# Machine-learning estimates for real and hypothetical materials (not calculations)

When non-crystalline aluminum yttrium oxynitride (Al0.66Y0.34O0.913N0.391) is calculated with ML-r2SCAN (remark: a learned potential made the glass), the static dielectric constant is 13.
When largely disordered AlIr on amorphous ZrO2 with 7 O/nm² between them is calculated with ML-r2SCAN (remark: a learned potential made the glass), the unrelaxed work of separation is 4.1 J/m².
When the (010) Ti3Ba2Sb4 surface [Ibam, No. 72] is calculated with ML-r2SCAN+rVV10, the work function is 3.3 eV.
We ran ML-r2SCAN+U on Fe2CoF9 [C2/m, No. 12] and found that its shear modulus is 43 GPa.